Estimates, from a fitted model

Columns: ML-estimated bandgap [eV]; ML-estimated volume per atom [Å³]; ML-estimated low-frequency dielectric constant; ML-estimated Youngs modulus [GPa]; ML-estimated formation energy [eV per atom]
Ca4Bi0.01Sb1.99O, 1.4 25.5 20.9 83 -1.77
CaHo2S4, 2.9 23.4 14.5 83 -2.37
NaIn0.6Fe0.4I4O12, 2.7 15.05 10.1 47.7 -0.75
MgLi6O4 [P4_2/nmc, No. 137], 6.8 8.79 8.4 155 -2.26
Gd3Cr(SO)3, 1.8 16.60 19.0 132 -2.84
RbMnSb3C3, 1.3 25.6 9.6 29.1 0.32
HgH2C2Br2N, 3.2 18.65 6.4 13.3 -0.09
ZnGe0.8Sn0.2P2, 1.9 20.6 11.9 122 -0.27